At the ML-DFT-HSE06 level, antisite Li on the Sb sublattice in rhombohedral LiSbO2 [R-3m] (remark: further charges may be stable) shows a transition level above valence band (0/-1) of 0.50 eV.

At the ML-r2SCAN+U level, monoclinic NbCo2Sr3O9 [C2/m] shows a bulk modulus of 163 GPa.

According to ML-DFT-HSE06, Rb3SmBi2 [Cmmm] (remark: 4f levels left out) has a predicted band gap of 0.74 eV.

According to ML-DFT-r2SCAN, a neutral Pt vacancy in RuPtO4 [I41md] (Pt-rich) has a defect formation energy of 3.53 eV.

According to ML-DFT-r2SCAN, amorphous Ta68Si27La5 oxide (remark: a learned potential made the glass) has a formation energy of -2.97 eV/atom.

According to ML-DFT-HSE06, tetragonal Rb2Zr3Te5IrO16 [P4] has a predicted band gap of 1.55 eV.

According to ML-r2SCAN with hybrid band edges, amorphous GaBO3 on GaN (remark: a learned potential made the glass; this method failed a lab check) has an electron barrier of 2.04 eV.

At the ML-r2SCAN+rVV10 level, bilayer TaCoSe2 (remark: this method failed a lab check) shows a work of separation of 0.360 J/m².

According to ML-DFT-r2SCAN, amorphous SiO2/HfO2 with an oxide layer of 75% Gd and 25% Ac (remark: a learned potential made the glass; this method failed a lab check; the HfO2 is largely crystalline) has a threshold shift of -0.498 V.

At the ML-r2SCAN+U level, the (100) surface of CaAgFeF6 [P42nm] (from the bulk band edges) shows an ionization energy of 6.99 eV.

At the ML-r2SCAN+rVV10 level, melt-quenched amorphous AlSiOxNy (Al:Si = 56:44, O:N = 82:18) (remark: a learned potential made the glass) shows a Young's modulus of 136 GPa.

According to ML-DFT-r2SCAN, Nb3Mg on amorphous Al2O3 (remark: a learned potential made the glass; this method failed a lab check) has an effective work function of 3.47 eV.

At the ML-r2SCAN+rVV10 level, melt-quenched amorphous Zr0.57Al0.26Si0.1Y0.07O1.835 (remark: a learned potential made the glass) shows a density of 4.67 g/cm³.

At the ML-r2SCAN+rVV10 level, melt-quenched amorphous SiTaGeOxNy (Si:Ta:Ge = 35:32:33, O:N = 73:27) (remark: a learned potential made the glass) shows a formation energy of -2.08 eV/atom.

According to ML-DFT-r2SCAN, monoclinic VAs4 [C2/c] has a mean linear thermal expansion at 300 K of 9.6 ppm/K.

According to ML-r2SCAN+rVV10, triclinic Sn14H17N5OS2Zn [P-1] has an energy of formation of -0.25 eV/atom.